Calculated results with some random noise added

formula	space group	case	method	remark	result
HfZrO4	Pc	Y_Hf substitutional defect and Ga at a site normally held by Hf on neighbouring sites, an ordered alloy	approximate HSE06	the host may rearrange around Ga_Hf–Y_Hf(+2); the host may rearrange around Ga_Hf(+1); the host may rearrange around Y_Hf(+1)	binding energy (positive if they attract) (Fermi level at the host's own trapped hole's level) 1.09 eV
alpha-Al2O3	R-3c	Hf_Al-Mg_Al complex	approximate HSE06	-	neutral complex dissociation energy 6.54 eV
zinc-blende GaAs	-	substitutional Mg on the Ga site next to Si substituting for As	approximate HSE06	-	pair binding energy at total charge -2 -1.02 eV
m-HfO2	-	Sr on Hf's site next to Ta on Hf's site	approximate HSE06	-	charge-conserving binding energy for Sr_Hf(-2) + Ta_Hf(+1) → Sr_Hf–Ta_Hf(-1) 0.99 eV
monoclinic ZrO2	-	1NN complex of the Y-on-Zr substitution with the Ta-on-Zr substitution	approximate HSE06	-	equilibrium binding energy at the conduction band's bottom 0.31 eV
4H-SiC	-	O occupying one C site adjacent to one Al atom in place of a host Si atom	approximate HSE06	-	complex binding energy with E_F at mid-gap 2.06 eV
wurtzite AlN	-	Hf on Al's site next to Hf on Al's site	approximate HSE06	-	association energy for Hf_Al(-1) + Hf_Al(0) → Hf_Al–Hf_Al(-1) 1.91 eV
wurtzite GaN	P63mc	first-neighbour pair formed by one Be atom in place of a host Ga atom and B on the Ga sublattice	approximate HSE06	-	fixed-charge binding energy (q = 0) 0.45 eV